Surrogate-model predictions

Crystal; Theory; Remark; Work of separation [J/m²]
WSe2(0001) with a NdS2(100) overlayer; estimated r2SCAN+rVV10; -; 0.38
Pm-3n W(111) on P63/mmc CrSb(0001); estimated r2SCAN+rVV10; -; 4.29
RbI(110) with a Rb2Te(110) overlayer; estimated r2SCAN+rVV10; -; 0.26
PdSi(101) with a Ti8C5(01-12) overlayer; estimated r2SCAN+rVV10; -; 2.94
SrO(100) with a Ru2B3(10-10) overlayer; estimated r2SCAN+rVV10; this method failed a lab check: work of separation; 1.19
Fm-3m ThGe(100) on I-42d CaGeN2(001); estimated r2SCAN+rVV10; this method failed a lab check: work of separation; 1.93
Fd-3m Mg2GeO4(110) on Pna21 BiInO3(010); estimated r2SCAN+rVV10; -; 2.47
RuB2(110) with an YbSi2(10-11) overlayer; estimated r2SCAN+rVV10; -; 2.5
Bi2O3(010) with an Au(110) overlayer; estimated r2SCAN+rVV10; this method failed a lab check: work of separation; 0.68
RuAs2(010) with a HfS2(0001) overlayer; estimated r2SCAN+rVV10; -; 0.36
SnTe(100) with a SnF4(001) overlayer; estimated r2SCAN+rVV10; -; 0.29
Bi2OS2(001) with a TiW(100) [bcc (100)] overlayer; estimated r2SCAN+rVV10; this method failed a lab check: work of separation; 3.17
Imm2 Cu2SnTe3(010) on Pm-3m TbMg(100); estimated r2SCAN+rVV10; -; 2.45
V(110)/W5Si3(101); estimated r2SCAN+rVV10; this method has passed no lab check, and failed one on pairs that react; 5.06
Pd2Si(10-10) with a LuIr2(110) overlayer; estimated r2SCAN+rVV10; -; 3.85
Zr2Ni(211) with a hexagonal YSi2(10-11) overlayer; estimated r2SCAN+rVV10; -; 3.19
Cu(100) with a NiGe(101) overlayer; estimated r2SCAN+rVV10; -; 2.93
CuBSe2(110) with a NbAs(001) overlayer; estimated r2SCAN+rVV10; this method failed a lab check: work of separation; 2.52
Ta2AlC(0001) with a V5Si3(101) overlayer; estimated r2SCAN+rVV10; -; 4.95
P63/mmc AuSn(0001) on I4/m Hf5Te4(100); estimated r2SCAN+rVV10; -; 1.61
K2PdCl4(201) with a Cu(100) overlayer; estimated r2SCAN+rVV10; this method failed a lab check: work of separation; 0.64
Al4C3(0001) with a SrAg5(10-10) overlayer; estimated r2SCAN+rVV10; this method failed a lab check: work of separation; 1.03
AlInP2(112) [zincblende (110)] with a ScAl3(110) overlayer; estimated r2SCAN+rVV10; this method failed a lab check: work of separation; 1.82
K(110) on PtCoO2(01−12) (delafossite structure); estimated r2SCAN+rVV10; this method has passed no lab check, and failed one on pairs that react; 1.22
P42/mnm Ti2N(110) on R3c ZnSnO3(11-20); estimated r2SCAN+rVV10; this method failed a lab check: work of separation; 4.34
Sb(0001)/Mo2C(111); estimated r2SCAN+rVV10; this method has passed no lab check, and failed one on pairs that react; 1.81
Ta3B2(111) with a Fe(100) overlayer; estimated r2SCAN+rVV10; -; 4.39
P-3m1 TiSe2(0001) on P63mc AlN(0001)A; estimated r2SCAN+rVV10; this method failed a lab check: work of separation; 1.05
P-3m1 Sb2Te(0001) on P42/mnm CoGa3(111); estimated r2SCAN+rVV10; -; 0.97
Sr(0001) with a TmMg(100) overlayer; estimated r2SCAN+rVV10; -; 1.42
CaZn2As2(0001) with a VB2(10-12) overlayer; estimated r2SCAN+rVV10; this method failed a lab check: work of separation; 2.08
F-43m BAs(111)A on P63/mmc MoTe2(0001); estimated r2SCAN+rVV10; -; 0.37